# Neural-network predictions for known or invented materials

CdZn2Si3As6 (space group C2) / ML-r2SCAN meta-GGA / bulk modulus 74 GPa
Ba2Y3Er2Sc3Cl12 (space group P-3m1) / ML-r2SCAN meta-GGA / bulk modulus 28 GPa